Surrogate-model predictions

- zinc-blende InP (F-43m), Fe_i interstitial beside tungsten replacing an indium atom: ML-predicted HSE06 (remark: shallow levels aren't counted) (+2/+1) level measured from the valence band maximum 0.67 eV
- HfZrO4 (Pc), interstitial Cr atom immediately neighbouring a single C atom replacing Zr, an ordered alloy: ML-predicted HSE06 (remark: shallow levels aren't counted) +6/+4 ionization level above the VBM 0.65 eV
- cuprite (Cu2O), Sc replacing a Cu atom paired with a Fe_i interstitial: ML-HSE06 (remark: shallow levels aren't counted) ε(+2/+1) − E_V 1.05 eV
- diamond cubic Si (Fd-3m), vacancy left by a missing Si atom adjacent to the Ge_Si substitutional defect: ML-estimated HSE06 (remark: shallow levels aren't counted) -1/-2 ionization level above the VBM 1.04 eV
- β-Ga2O3 (C2/m), first-neighbour pair formed by O at an interstitial site and the N_i defect: estimated HSE06 (remark: shallow levels aren't counted) -1/-3 level, VBM-referenced 3.72 eV
- monoclinic ZrO2, Ge_Zr substitutional defect next to Be substituting for Zr: surrogate HSE06 (remark: shallow levels aren't counted) transition level above valence band (+1/0) 0.77 eV
- wurtzite GaN, C_N-F_i complex: surrogate HSE06 (remark: shallow levels aren't counted) E(+4/+2) − E_VBM 0.36 eV
- wurtzite AlN, Ag on Al's site next to Te on N's site: estimated HSE06 (remark: shallow levels aren't counted) ε(+3/+2) − E_V 0.5 eV